Machine-learning estimates, not calculations

{"formula": "rutile TiO2", "sg": "P42/mnm", "case": "Li on Ti's site next to Sr on Ti's site", "xc": "ML-estimated HSE06", "remark": "shallow levels aren't counted", "(−3/−5) CTL below the CBM [eV]": 2.17}
{"formula": "hexagonal La2O3", "sg": "P-3m1", "case": "Sr on La's site next to interstitial Ni", "xc": "estimated HSE06", "remark": "shallow levels aren't counted", "(0/−1) CTL below the CBM [eV]": 2.24}